Estimates from a network trained on simulations for materials that may not exist (not first-principles results):

[ML-r2SCAN meta-GGA] ordered La₃Zn₀.₅Hg₁.₅Si₃Sn (C222₁, #20): shear modulus of elasticity = 39.7 GPa
[ML-r2SCAN meta-GGA] La₃Al₁₃Ag₃Ge₂Mo₃ (Cc, #9): shear modulus of elasticity = 65 GPa
[ML-r2SCAN meta-GGA] Sr2Rh4GaGe3 (P-3m1): shear modulus of elasticity = 41.8 GPa
[ML-r²SCAN+rVV10] La₈MgBi₅ (P-62m, #189): shear modulus of elasticity = 25.8 GPa
[ML-r2SCAN meta-GGA] Ti₄RhIn₃ (P4/mmm, #123): shear modulus of elasticity = 58 GPa
[ML-r2SCAN meta-GGA] Ba3Ca2La6CdGa3 (P3m1): shear modulus of elasticity = 13.3 GPa
[ML-r2SCAN meta-GGA] Li₇NiAs₇P₄ (P3₂21, #154): shear modulus of elasticity = 23.2 GPa
[ML-r2SCAN meta-GGA] In5Ru(BO3)6 (P-3): shear modulus of elasticity = 83 GPa
[ML-r2SCAN meta-GGA] Y₄Mn₃Cu₃Ir (P4/mmm, #123): shear modulus of elasticity = 38.2 GPa
[ML-r²SCAN+rVV10] H₁₆WSN₄O₈ (C2/c, #15): shear modulus of elasticity = 11.6 GPa
[ML-r2SCAN meta-GGA] Mg₅Ag₂Sb₄ (Cmm2, #35): shear modulus of elasticity = 20.3 GPa
[ML-DFT (PBEsol)] ZrMnRh₂ (P4/mmm, #123): shear modulus of elasticity = 76 GPa